The numbers that follow are not calculations or measurements: all are machine-learned estimates of what the specified method would give. Some random noise has been added.

For a system consisting of the TiAl2/Si(001) interface with In on a host lattice site (remark: an idealized interface), the ML-predicted DFT (r2SCAN) dopant segregation energy is -1.04 eV.
Evaluating the relaxed separation energy per unit area for a film of Cu(111) on RuO2(110) with Cl at 0.60 monolayer coverage at the interface (remark: this method has passed no lab check, and failed one on pairs that react) with ML-predicted r2SCAN+rVV10 gives 0.58 J/m².
Going by ML-predicted hybrid DFT (HSE06), the binding energy Eb for neutral pair from neutral constituents (isolated defects minus complex) for the Ti interstitial paired with the Fe interstitial in wurtzite zinc(II) oxide (P6_3mc) should be 1.3 eV.
As for an overlayer of Pd(111) on CaO(110) with an amount of C equivalent to 0.85 ML at the buried interface (remark: not checked against measurements), the film-substrate work of separation (including relaxation, with the impurity remaining on the surface where it is more stable) with ML-predicted DFT (r2SCAN) comes out at 1.71 J/m².
The predicted interfacial work of separation (both surfaces relaxed, impurity retained by the one that binds it more strongly) for an interface holding Ti at a coverage of 3/4 ML between Cu(001) and B-terminated TaB2(0001) (remark: not checked against measurements), using ML-predicted DFT (r2SCAN), is 3.8 J/m².
[ML-predicted DFT (r2SCAN)] The dopant segregation energy for an extra Cu atom between lattice sites at the interface between Ta5B6 (relaxed from COD 1511648) and Si(110) (remark: an idealized interface) is -1.9 eV.
The ML-predicted hybrid DFT (HSE06) prediction for the neutral complex binding energy of the 1NN complex of one Li atom adsorbed on the sheet with the Be-on-W substitution in single-layer WSe2 is 1.9 eV.
Applied to an interstitial H atom at the Si(001) face beneath a layer of BaGe (relaxed from COD 2311050) (remark: an idealized interface), ML-predicted DFT (r2SCAN) gives the bulk-to-interface transfer energy (dopant energy at the best interface site minus that in the semiconductor) as -1.0 eV.
Here the binding energy (positive if they attract) (between neutral defects) for Mg on Ge's site next to interstitial Li in diamond-cubic Ge (Fd-3m) is given by ML-predicted hybrid DFT (HSE06) as 1.69 eV.
The association energy (positive if bound) for neutral pair from neutral constituents that ML-predicted hybrid DFT (HSE06) assigns to the complex formed by a substitutional oxygen atom and an interstitial nickel atom in diamond cubic Si is 1.49 eV.
The short answer is that the ML-predicted DFT (r2SCAN) work of adhesion (energy per area to part the interface into relaxed surfaces, leaving the impurity where the energy is lower) for NiAl(110) deposited over an amount of Cr equivalent to 0.69 ML on Y-terminated YB2(0001) (remark: not checked against measurements) is 2.1 J/m².
Based on ML-predicted DFT (r2SCAN), the bulk-to-interface transfer energy (dopant energy at the best interface site minus that in the semiconductor) for the Zn-on-Ge substitution sitting between the Sc5Si3 film and the Ge(001) surface (remark: an idealized interface) is estimated at -1.67 eV.
Next is Ba incorporated on the Al sublattice next to F incorporated on the O sublattice in theta-Al2O3, where ML-predicted hybrid DFT (HSE06) puts the binding energy (positive if they attract) (between neutral defects) at 6.0 eV.
